1. Ca$_{6}$Zn$_{4}$Si$_{5}$Ir$_{3}$ (Pm, monoclinic): ML-HSE06 hybrid DFT estimated band gap 0.00 eV
2. Cr$_{4}$FeCuSe$_{8}$ (F$\bar{4}$3m, cubic): ML-r2SCAN meta-GGA plasma frequency 0.66 eV
3. AgGe$_{3}$SbTe$_{5}$ (R3m, rhombohedral): ML-r2SCAN+rVV10 mean lattice thermal conductivity with one isotope of each element at 300 K by the Boltzmann equation in r2SCAN 0.80 W/(m K)
4. amorphous Ge$_{2}$As$_{14}$Sb$_{17}$S$_{67}$: ML-r2SCAN+D3 (remark: a learned potential made the glass) formation energy -0.10 eV/atom
5. Y11Nb3O24 (P1): ML-r2SCAN meta-GGA static dielectric constant 22.5
6. Al$_{2}$Cu$_{2}$PdRuTi$_{2}$ (Amm2, orthorhombic): ML-r2SCAN meta-GGA estimated band gap 0.00 eV
7. Co$_{8}$Al$_{2}$Sc$_{3}$ (Imma, orthorhombic): ML-r2SCAN meta-GGA mean linear thermal expansion at 300 K 10.6 ppm/K
8. Sr5Mo2P7 (P-1), (100) surface: ML-r2SCAN+rVV10 ionization energy 3.52 eV